Output of a DFT surrogate for known or invented materials (not first-principles results)

AuCu in contact with AlGaAs2(110) by ML-r2SCAN with HSE06 band edges (remark: this method failed a lab check) -> barrier height Φ_Bn 1.0 eV
Ti3Pt in contact with gallium phosphide (110) by ML-r2SCAN with HSE06 band edges (remark: this method failed a lab check) -> barrier height Φ_Bn 1.1 eV
LaIr2 in contact with diamond(001) by ML-r2SCAN with HSE06 band edges (remark: this method failed a lab check) -> barrier height Φ_Bn 4.1 eV
V2B3 on Si(001), with segregated In by ML-r2SCAN with HSE06 band edges (remark: this method failed a lab check) -> barrier height Φ_Bn 0.5 eV
RhSb in contact with gallium arsenide (001) by ML-r2SCAN with HSE06 band edges (remark: this method failed a lab check) -> barrier height Φ_Bn 0.8 eV
ScSn2 in contact with Ga2AsP(001) by ML-r2SCAN with HSE06 band edges (remark: this method failed a lab check) -> barrier height Φ_Bn 0.7 eV
VPd3 in contact with silicon(111), with Pt segregated at the interface by ML-r2SCAN with HSE06 band edges (remark: this method failed a lab check) -> barrier height Φ_Bn 0.7 eV
erbium arsenide in contact with silicon(111), with H segregated at the interface by ML-r2SCAN with HSE06 band edges (remark: this method failed a lab check; 4f levels left out) -> barrier height Φ_Bn 0.4 eV
WRh3 in contact with diamond(110) by ML-r2SCAN with HSE06 band edges (remark: this method failed a lab check) -> barrier height Φ_Bn 4.3 eV
titanium phosphide in contact with silicon(111), with Zn segregated at the interface by ML-r2SCAN with HSE06 band edges (remark: this method failed a lab check) -> barrier height Φ_Bn 0.5 eV
ZrNi2Ga in contact with β-Ga2O3(010) by ML-r2SCAN with HSE06 band edges (remark: this method failed a lab check) -> barrier height Φ_Bn 0.2 eV
TiIr in contact with silicon(111) by ML-r2SCAN with HSE06 band edges (remark: this method failed a lab check) -> barrier height Φ_Bn 0.4 eV
VZn3 in contact with 6H-SiC(0001) by ML-r2SCAN with HSE06 band edges (remark: this method failed a lab check) -> barrier height Φ_Bn 1.1 eV
Ir2Si in contact with Ga2AsP(001) by ML-r2SCAN with HSE06 band edges (remark: this method failed a lab check) -> barrier height Φ_Bn 1.1 eV
ScIr2 in contact with silicon(001), with H segregated at the interface by ML-r2SCAN with HSE06 band edges (remark: this method failed a lab check) -> barrier height Φ_Bn 0.5 eV
dinickel silicide in contact with gallium nitride (10-10) by ML-r2SCAN with HSE06 band edges (remark: this method failed a lab check) -> barrier height Φ_Bn 0.9 eV
PdSn4 in contact with zinc sulfide (110) by ML-r2SCAN with HSE06 band edges (remark: this method failed a lab check) -> barrier height Φ_Bn 1.5 eV
lanthanum dicarbide in contact with gallium nitride (0001) by ML-r2SCAN with HSE06 band edges (remark: this method failed a lab check) -> barrier height Φ_Bn 0.4 eV
YIr in contact with gallium phosphide (001) by ML-r2SCAN with HSE06 band edges (remark: this method failed a lab check) -> barrier height Φ_Bn 0.9 eV
Nb6C5 in contact with zinc telluride (001) by ML-r2SCAN with HSE06 band edges (remark: this method failed a lab check) -> barrier height Φ_Bn 1.2 eV
Mg2Er in contact with InAlP2(001) by ML-r2SCAN with HSE06 band edges (remark: this method failed a lab check; 4f levels left out) -> barrier height Φ_Bn 0.8 eV
tungsten carbide in contact with zinc sulfide (001) by ML-r2SCAN with HSE06 band edges (remark: this method failed a lab check) -> barrier height Φ_Bn 1.2 eV
Pd3B in contact with gallium arsenide (001) by ML-r2SCAN with HSE06 band edges (remark: this method failed a lab check) -> barrier height Φ_Bn 0.7 eV
MoIr in contact with cadmium selenide (000-1) by ML-r2SCAN with HSE06 band edges (remark: this method failed a lab check) -> barrier height Φ_Bn 0.3 eV